A fitted model's guesses for materials that may not exist (not calculations):

When AuCu on Cd2SeTe(110) is calculated with ML-r2SCAN with HSE06 band edges (remark: this method failed a lab check), the n-SBH is 0.05 eV.
When Ca3Sn3Sr2 (Cmcm) is calculated with ML-r2SCAN, the plasma frequency is 0.95 eV.
We ran ML-r2SCAN+rVV10 on a learned potential's paths on Te migration by the vacancy mechanism in Cr3Te4 (C2/m) (path: the easiest) and found that its Em is 1.17 eV.
We ran ML-r2SCAN on Sn at infinite dilution in Ir (Fm-3m) and found that its E_sol relative to the pure solute element is 0.57 eV.
We ran ML-r2SCAN+rVV10 on amorphous tungsten-sulfur (27 at.% W and 73 at.% S) (remark: a learned potential made the glass) and found that its Young's modulus of elasticity is 35.0 GPa.
When the (001) surface of Mg3Fe14O24 (Cm) is calculated with ML-r2SCAN, the surface energy γ is 1.17 J/m^2.
When Ag4CdSe7Sn2 (Cc) is calculated with ML-HSE06, the electronic contribution to the dielectric constant is 7.76.
When FeKLuO3 (Cmcm) is calculated with ML-HSE06, the predicted VBM–CBM gap is 2.44 eV.
When the (3 1 1) surface plane of Pd5SbZn2 (Fmm2) is calculated with ML-r2SCAN, the work function Φ is 4.69 eV.
When a Tl (0001) contact to 1L ZrS3 is calculated with ML-r2SCAN+rVV10 with HSE06 band edges (remark: this method failed a lab check), the n-SBH is 0.04 eV.
When the (10-10) surface plane of B3GaTi4 (P63/mmc) is calculated with ML-RPBE, the RPBE-calculated hydrogen adsorption energy ΔE_H* is -0.80 eV.
When Mg5SrTe6 (C2/m) is calculated with ML-r2SCAN, the CBM effective mass is 0.33 mₑ.